| Compound | Space group | System | Method | Formation enthalpy [eV] |
|---|---|---|---|---|
| SbNiO3 | P-1 | neutral Ni monovacancy (V_Ni), Ni-rich | ML-r2SCAN+U | 2.5 |
| Zn2Se3O8 | C2/m | neutral Zn monovacancy (V_Zn), Zn-rich | ML-r2SCAN | 5.7 |
| indium tantalum oxide (In3Ta7O19) | P6_3/m | neutral In monovacancy (V_In), In-rich | ML-r2SCAN | 0.6 |
| Yb5Si4 | Pnma | neutral Yb vacancy, Yb-rich | ML-r2SCAN | 2.5 |